Surrogate-model predictions

{"formula": "D019 Ti₃Al(101̄0)/cubic NiMnSb(111)", "xc": "ML-estimated r2SCAN+rVV10", "ideal work of separation (W_sep) [J/m2]": 3.61}
{"formula": "trigonal Ta₂C(011̄1)/cubic SrZrO₃(110)", "xc": "ML-estimated r2SCAN+rVV10", "remark": "this method failed a lab check: work of separation", "ideal work of separation (W_sep) [J/m2]": 1.8}
{"formula": "B1 ThSe(100)/hexagonal GaS(0001)", "xc": "ML-estimated r2SCAN+rVV10", "remark": "this method failed a lab check: work of separation", "ideal work of separation (W_sep) [J/m2]": 0.58}
{"formula": "hexagonal NbN(101̄0)/cubic Ir₃Ge₇(100)", "xc": "ML-estimated r2SCAN+rVV10", "ideal work of separation (W_sep) [J/m2]": 2}
{"formula": "rhombohedral TlErS₂(0001)/InSe(0001) (P6₃/mmc)", "xc": "ML-estimated r2SCAN+rVV10", "ideal work of separation (W_sep) [J/m2]": 0.19}
{"formula": "hexagonal TaB₂(101̄1)/cubic ZrO₂(110)", "xc": "ML-estimated r2SCAN+rVV10", "remark": "this method failed a lab check: work of separation", "ideal work of separation (W_sep) [J/m2]": 1.69}
{"formula": "hexagonal Tc(0001)/cubic RhSi(110)", "xc": "ML-estimated r2SCAN+rVV10", "ideal work of separation (W_sep) [J/m2]": 3.96}
{"formula": "tetragonal CdSnAs₂(100)/monoclinic GaTe(201̄)", "xc": "ML-estimated r2SCAN+rVV10", "ideal work of separation (W_sep) [J/m2]": 0.19}
{"formula": "tetragonal CuAl₂(211)/monoclinic ZrTe₃(001)", "xc": "ML-estimated r2SCAN+rVV10", "ideal work of separation (W_sep) [J/m2]": 0.85}
{"formula": "tetragonal Ba₄Sb₂O(001)/tetragonal LaOCl(001)", "xc": "ML-estimated r2SCAN+rVV10", "ideal work of separation (W_sep) [J/m2]": 0.26}
{"formula": "Fm-3m PtIn2(110) on I41md NbAs(001)", "xc": "ML-estimated r2SCAN+rVV10", "ideal work of separation (W_sep) [J/m2]": 3.06}
{"formula": "P42/mnm MoO2(100) on I4/mcm Ta5Ge3(101)", "xc": "ML-estimated r2SCAN+rVV10", "ideal work of separation (W_sep) [J/m2]": 3.14}